Learned estimates of DFT results

ML-HSE06 run on Lu2W3MoS12 (C2/m) finished: predicted Eg^dir = 1.3 eV
ML-HSE06 run on BaHI2 (C2/m) finished: predicted Eg^dir = 4.8 eV
ML-r2SCAN+rVV10 run on CsNaTl2I8 (P-3) finished: predicted Eg^dir = 1.6 eV
ML-r2SCAN+rVV10 run on AgInSnTe4 (I-4) finished: predicted Eg^dir = 1.0 eV
ML-r2SCAN+rVV10 run on hexagonal Ba3Sb2As (P-62m, hexagonal) finished: predicted Eg^dir = 0.9 eV
ML-r2SCAN+U run on orthorhombic Li5TiCl8 (Cmmm, orthorhombic) finished: predicted Eg^dir = 1.8 eV
ML-r2SCAN+rVV10 run on monoclinic Sn2AlAsSe6 (C2/c, monoclinic) finished: predicted Eg^dir = 0.9 eV
ML-HSE06 run on triclinic VO2(OH) (P1, triclinic) finished: predicted Eg^dir = 3.5 eV
ML-HSE06 run on orthorhombic NaAuI6 (Cmc2_1, orthorhombic) finished: predicted Eg^dir = 1.3 eV
ML-r2SCAN+rVV10 run on monoclinic GaGeSiP (Cc, monoclinic) finished: predicted Eg^dir = 1.2 eV
ML-HSE06 run on rhombohedral Nb3Sb(VO4)6 (R3, rhombohedral) finished: predicted Eg^dir = 2.5 eV
ML-r²SCAN run on triclinic C19H18OS (P-1, triclinic) finished: predicted Eg^dir = 2.7 eV
ML-r2SCAN+rVV10 run on tetragonal NaGaThCl6 (P4_2nm, tetragonal) finished: predicted Eg^dir = 3.8 eV
ML-HSE06 run on rhombohedral ZnH3Au4O3F9 (R3c, rhombohedral) finished: predicted Eg^dir = 2.8 eV
ML-HSE06 run on tetragonal RbHg2Fe2F11 (I4/mmm, tetragonal) finished: predicted Eg^dir = 4.2 eV
ML-HSE06 run on Nd3O3TeCl (R3m) (remark: 4f levels left out) finished: predicted Eg^dir = 2.1 eV
ML-r²SCAN run on monoclinic Cu4(C2O4)(SbO4)2 (P2_1/c, monoclinic) finished: predicted Eg^dir = 0.9 eV
ML-r2SCAN+rVV10 run on orthorhombic ZnBeS2 (Pmn2_1, orthorhombic) finished: predicted Eg^dir = 3.5 eV
ML-HSE06 run on Er2CdS4 (Fd-3m) (remark: 4f levels left out) finished: predicted Eg^dir = 2.0 eV
ML-r2SCAN+rVV10 run on monoclinic Zn4Ge2Te9S2 (P2_1, monoclinic) finished: predicted Eg^dir = 0.7 eV
ML-HSE06 run on Ca3W2O9 (C2/c) finished: predicted Eg^dir = 4.1 eV
ML-r2SCAN+U run on trigonal InGaUCl6 (P-31c, trigonal) finished: predicted Eg^dir = 1.4 eV
ML-r2SCAN+U run on tetragonal AcSnO4 (I4_1/a, tetragonal) finished: predicted Eg^dir = 1.4 eV
ML-r2SCAN+U run on tetragonal AgFeZrO4 (I-4, tetragonal) finished: predicted Eg^dir = 2.4 eV
ML-HSE06 run on C28H32WN10O8 (P-1) finished: predicted Eg^dir = 2.8 eV
ML-r²SCAN run on orthorhombic CoYTe (Pca2_1, orthorhombic) finished: predicted Eg^dir = 0.7 eV
ML-r2SCAN+rVV10 run on orthorhombic GeBAsO5 (P2_12_12_1, orthorhombic) finished: predicted Eg^dir = 4.9 eV
ML-r²SCAN run on orthorhombic AlZnF5 (Immm, orthorhombic) finished: predicted Eg^dir = 6.3 eV
ML-HSE06 run on rhombohedral Hg3TeO6 (R-3, rhombohedral) finished: predicted Eg^dir = 1.6 eV
ML-r2SCAN+U run on tetragonal P2MoO6 (P4_2/mnm, tetragonal) finished: predicted Eg^dir = 2.1 eV
ML-r²SCAN run on SrTe3O8 (P42/m) finished: predicted Eg^dir = 3.0 eV
ML-HSE06 run on trigonal Pb2SBr2 (P-3m1, trigonal) finished: predicted Eg^dir = 2.2 eV